Approximate values from a learned model for possibly hypothetical materials (not calculations):

Crystal	Method	Density [g/cm³]
S-Si-Ge glass (42 at.% Si and 4 at.% Ge, balance S)	an ML model of a learned potential	1.94
amorphous Te94Ti6 oxynitride with 5% N	an ML model of a learned potential	4.69
Se-S-Ge-As glass (15 at.% S, 13 at.% Ge and 8 at.% As, balance Se)	an ML model of a learned potential	3.74
amorphous Si68Al32 oxynitride with 27% N	an ML model of a learned potential	2.64
Te-Ge-Mg glass (25 at.% Ge and 15 at.% Mg, balance Te)	an ML model of a learned potential	5.05
aluminum scandium silicon oxide glass (Al0.41Sc0.34Si0.25O1.625)	an ML model of a learned potential	3.03
Si24.8Mg14.6O53.3N7.3 glass	an ML model of a learned potential	2.60
lanthanum aluminum silicon oxide glass (La0.48Al0.35Si0.17O1.585)	an ML model of a learned potential	4.67